# Estimates from a network trained on simulations (not calculations)

amorphous Si75Y25 oxide by ML-r2SCAN+rVV10 (remark: a learned potential made the glass) → formation energy -3.2 eV atom⁻¹
rhombohedral Ti4MgS8 in #166, (01-18) face by ML-r2SCAN → r²SCAN adsorption energy of H 0.1 eV
LaxBi1−xScO3 (x = 0.5)/CaZrO3 (substrate: PrScO3(001)) by an ML model of a dielectric-dependent hybrid with spin–orbit coupling (remark: this method failed a lab check) → ΔE_c (CaZrO3 relative to La0.5Bi0.5ScO3) 1.1 eV
tetragonal Ru4CrTi3 in #123 by ML-r2SCAN → estimated electronic band gap 0.0 eV
Cu (111)/AlAs (110) interface by ML-r2SCAN+rVV10 (remark: this method failed a lab check) → work of separation (WoS) 1.7 J/m2
cubic NbTi3N4 in #221, Nb–Ti antisite pair, charge: 0 by ML-r2SCAN → formation energy of a close antisite pair -0.1 eV
Ag3Sn (001) contact on cubic CuI (100) by ML-r2SCAN+rVV10 with HSE06 band edges (remark: this method failed a lab check) → n-type Schottky barrier 1.9 eV
W4Ir5Zn in P4/mmm, neutral W vacancy, W-rich by ML-r2SCAN → formation energy E_f 2.6 eV
orthorhombic Ga2In4RaAs2Se9 in #62 by ML-r2SCAN → incompressibility 31 GPa
a-W–Ir–Au (58 at.% W, 34 at.% Ir and 8 at.% Au) by ML-r2SCAN (remark: a learned potential made the glass) → formation energy 0.2 eV atom⁻¹
InAs/In0.1875Al0.75Ga0.0625As0.9375Sb0.0625 on InAs(001) by ML-HSE06 with spin–orbit coupling (remark: this method failed a lab check) → ΔE_v (InAs relative to In0.1875Al0.75Ga0.0625As0.9375Sb0.0625) 0.0 eV
hexagonal NiFrBr3 in #194 by ML-r2SCAN+U+rVV10 (remark: without LO-TO splitting) → highest-frequency Γ mode without LO–TO splitting 217 1/cm